# Surrogate-model predictions for materials that may not exist (not simulated directly)

Q: What does ML-r2SCAN with HSE06 band edges give for carbon incorporated on the oxygen sublattice in LiGeBO4 in I-4, No. 82 (remark: further charges may be stable)?
A: The transition level above valence band (0/-1) is 4.3 eV.

Task: estimate the ML-r2SCAN+rVV10 result for Bi2AuF12 in P-1.
Answer: mean electron effective mass 2.2 electron masses

Task: estimate the ML-RPBE result for the LaRh2Bi (101) surface in Pnma, No. 62.
Answer: adsorption energy of C by RPBE 2.3 eV

Q: What does ML-r²SCAN give for the interface between largely disordered Ru3Pb and a-HfO2 (remark: a learned potential made the glass)?
A: The unrelaxed work of separation is 1.0 J/m².

Q: What does ML-r2SCAN, quasi-harmonic to first order give for In3P4Ru3 in Pbam, No. 55?
A: The mean linear thermal expansion at 300 K by r2SCAN is 9 10⁻⁶/K.

Task: estimate the ML-HSE06 result for Na2La2Ge3 in Cmcm, No. 63.
Answer: estimated band gap 0.0 eV

Q: What does ML-r²SCAN give for the interface between Lu3Sn and a-HfO2 (remark: a learned potential made the glass)?
A: The unrelaxed work of separation is 3.5 J/m².

Q: What does ML-r2SCAN+rVV10 give for the AgBiAs2S6 homobilayer (remark: this method failed a lab check)?
A: The work of separation is 0.31 J/m².